# Approximate values from a learned model for real and hypothetical materials (not calculations)

LiSbO2 in Pnma, neutral Sb vacancy, Sb-rich by ML-r²SCAN+rVV10 → formation energy 4.86 eV
RuCo3 in Pm-3m, neutral Ru vacancy, Ru-rich by ML-DFT (r2SCAN) → formation energy 1.25 eV
K12BaY13AsS25 in R3, #146, neutral sulfur vacancy, S-rich regime by ML-DFT (r2SCAN) → formation energy 5.11 eV
AlTiO4 in P-3m1, #164, neutral titanium vacancy, Ti-rich regime by ML-r²SCAN+U → formation energy 13.21 eV
GaAlO3 in R3, #146, neutral oxygen vacancy, O-rich regime by ML-DFT (r2SCAN) → formation energy 5.73 eV
LiBa2BiTe in P63/mmc, #194, neutral tellurium vacancy, Te-rich regime by ML-r²SCAN+rVV10 → formation energy 4.62 eV
Pd2SiV in P63/mmc, #194, neutral silicon vacancy, Si-rich regime by ML-DFT (r2SCAN) → formation energy 2.09 eV
PdPt3Al4O14 in R-3m, #166, neutral oxygen vacancy, O-rich regime by ML-DFT (PBEsol) → formation energy 2.38 eV
KTlY2Hg2Te6 in Pmmn, #59, neutral mercury vacancy, Hg-rich regime by ML-DFT (r2SCAN) → formation energy 1.21 eV
Y2Zn6Th2O6Se7 in P-4m2, #115, neutral oxygen vacancy, O-rich regime by ML-DFT (r2SCAN) → formation energy 6.93 eV
MgAl2HfN4 in R-3m, #166, neutral nitrogen vacancy, N-rich regime by ML-DFT (r2SCAN) → formation energy 4.32 eV
PrZnAsO in P4/nmm, #129, neutral praseodymium vacancy, Pr-rich regime by ML-DFT (r2SCAN) → formation energy 7.99 eV
La2MnV3SiB2 in Pnma, neutral Mn vacancy, Mn-rich by ML-DFT (r2SCAN) → formation energy 1.52 eV
Zn4Si3Ag4Se8S2 in P21/m, #11, neutral sulfur vacancy, S-rich regime by ML-DFT (r2SCAN) → formation energy 2.48 eV
CaSO4·2H2O gypsum, neutral calcium vacancy, Ca-rich regime by ML-DFT (r2SCAN) → formation energy 11.89 eV
Y6CO2N3 in C2/m, neutral O vacancy, O-rich by ML-DFT (r2SCAN) → formation energy 6.70 eV